All results below come from a machine-learned surrogate that estimates what the named method would give; none is a calculation or measurement. Some random noise has been added.

Checked the ML-estimated hybrid DFT (HSE06) interstitial detachment energy (cost of moving the added interstitial far from the cluster, all species neutral) for the complex formed when Co at an interstitial site joins a vacancy whose nearest neighbours include three Sb in diamond cubic elemental silicon and got 1.73 eV.
For a Pt–Ba defect pair (Ptᵢ–Ba_Si) in diamond cubic Si, the ML-estimated hybrid DFT (HSE06) pair binding energy (neutral pair from neutral constituents, energy cost of separating the pair) is 2.99 eV.
The ML-estimated hybrid DFT (HSE06) result for the pair binding energy for neutral pair from neutral constituents (energy cost of separating the pair) of a nearest-neighbor Cl_i–Ta_i pair in Ge is 0.44 eV.
Note on Al at an interstitial site held at a vacancy whose nearest neighbours include one P in diamond cubic Si (Fd-3m) (remark: all defects neutral): incremental interstitial binding energy with ML-estimated hybrid DFT (HSE06) is 6.4 eV.
Our ML-estimated hybrid DFT (HSE06) estimate of the binding energy (positive if they attract) (between neutral defects) for a nearest-neighbor Ta_Ge–Sr_Si pair in zinc blende Si0.5Ge0.5 (F-43m, No. 216, ordered alloy) is 3.1 eV.
In the case of the SbV complex in Si with interstitial W attached, the capture energy (drop in energy on adding one neutral interstitial to the neutral cluster) from ML-estimated hybrid DFT (HSE06) is 3.3 eV.
